Estimates, from a fitted model

Each compound, then its ML-estimated linear thermal expansion coefficient [10⁻⁶/K]
SiNi2Se4 (Pnma) | 14.7
arsenic pentachloride (AsCl5) | 32.3
Nd2Mn2O7 | 8.7
Cu3Si | 17.2
GeSn0.01Te | 14.8
Ti2AlIn0.87N0.13 | 10.8
Y0.1Al0.9N (P63mc) | 4.7
ZnTi6O13 | 8.2
Pr5Sn3 | 13.0
Li2.87Fe0.13N | 22.0
germylene (GeH2) (I4/mmm) | 25.8
YHf4N5 | 7.9
AgAlGeS4 | 8.1
K3NdF6 | 26.6
La1.54Ba1.46Cu3O7.1 | 15.2
TiCr12Si6B2 | 10.0
SbF4.8Br0.2 | 27.3
Bi4P3.45C1.15O0.48 | 14.2
CsCl0.96Br0.04 | 48.5
YbBi | 14.2
PrAgGe | 13.7
GeIn6Te10 | 12.8
ZnSc2O4 | 8.0
Mg0.25Lu0.75Te | 14.3
Zr2NSe | 9.2
TlP | 7.9
BaFe(GeO3)2 | 10.0
MgI | 34.2
AlCrO3 | 7.0
Mn2Sb0.88Bi0.12 | 26.8
Hf2MgC | 7.5
SiC6SeF11 | 29.6